Estimates for ideal, clean interfaces

P4/mmm NbIr(100) on I4/mcm BaTe2(101) was studied in surrogate r²SCAN+rVV10 (remark: this method failed a lab check: work of separation), where its work of separation equals 2.42 J/m².